monoclinic Ag1 Ge2 Ni1 O8 Rb5 (#15) by ML-r²SCAN + SOC → r2SCAN-calculated gap including spin-orbit effects 2.14 eV
monoclinic Ba1 O5 Te2 (#15) by ML-r²SCAN + SOC → r2SCAN-calculated gap including spin-orbit effects 3.48 eV
melilite-type La2Be2GeO7 by ML-r²SCAN + SOC → r2SCAN-calculated gap including spin-orbit effects 4.95 eV
orthorhombic Ca1 La2 Te4 (#63) by ML-r²SCAN + SOC → r2SCAN-calculated gap including spin-orbit effects 0.88 eV
BaSn2S3 (Pmc21) by ML-r²SCAN + SOC → r2SCAN-calculated gap including spin-orbit effects 0.98 eV
orthorhombic Gd1 Mg1 Pr1 Rb2 Se7 (#71) by ML-r²SCAN + SOC (remark: 4f levels left out) → r2SCAN-calculated gap including spin-orbit effects 0.89 eV
triclinic H9C11I2N3O5 (#1) by ML-r²SCAN + SOC → r2SCAN-calculated gap including spin-orbit effects 1.84 eV
orthorhombic Br1 Gd3 O4 (#63) by ML-r²SCAN + SOC → r2SCAN-calculated gap including spin-orbit effects 4.44 eV
SrCa2As2 (P-3m1) by ML-r²SCAN + SOC → r2SCAN-calculated gap including spin-orbit effects 1.91 eV
monoclinic B2 Ba1 C8 N8 (#8) by ML-r²SCAN + SOC → r2SCAN-calculated gap including spin-orbit effects 6.23 eV
rhombohedral Ag2 Al2 Ga1 Li1 O6 (#166) by ML-r²SCAN + SOC → r2SCAN-calculated gap including spin-orbit effects 2.15 eV
orthorhombic C7H3BaClS4 (#63) by ML-r²SCAN + SOC → r2SCAN-calculated gap including spin-orbit effects 2.22 eV
Na2Si9TcH21 (P-62m) by ML-r²SCAN + SOC → r2SCAN-calculated gap including spin-orbit effects 2.16 eV
tetragonal As1 Ga1 Ge2 (#122) by ML-r²SCAN + SOC → r2SCAN-calculated gap including spin-orbit effects 0.32 eV
rhombohedral Cs1 Er1 F6 Fr2 (#148) by ML-r²SCAN + SOC (remark: 4f levels left out) → r2SCAN-calculated gap including spin-orbit effects 6.34 eV
Fr2Li2BiI6Br3 (R3m) by ML-r²SCAN + SOC → r2SCAN-calculated gap including spin-orbit effects 0.50 eV
orthorhombic Y3H34C22N10Cl9 (#23) by ML-r²SCAN + SOC → r2SCAN-calculated gap including spin-orbit effects 3.72 eV
rhombohedral Na5 O10 Sb1 Ta2 (#166) by ML-r²SCAN + SOC → r2SCAN-calculated gap including spin-orbit effects 3.68 eV
LaY3Se6 (P21/m) by ML-r²SCAN + SOC → r2SCAN-calculated gap including spin-orbit effects 1.00 eV
Sr2SbAt (R-3m) by ML-r²SCAN + SOC → r2SCAN-calculated gap including spin-orbit effects 1.20 eV
orthorhombic N5 Sc1 Si3 (#19) by ML-r²SCAN + SOC → r2SCAN-calculated gap including spin-orbit effects 3.50 eV
trigonal F6 Ho1 In1 (#163) by ML-r²SCAN + SOC (remark: 4f levels left out) → r2SCAN-calculated gap including spin-orbit effects 6.49 eV
rhombohedral O10 Sb6 Sn1 (#166) by ML-r²SCAN + SOC → r2SCAN-calculated gap including spin-orbit effects 2.52 eV
orthorhombic Cs1 Mg3 P3 Zn1 (#25) by ML-r²SCAN + SOC → r2SCAN-calculated gap including spin-orbit effects 1.63 eV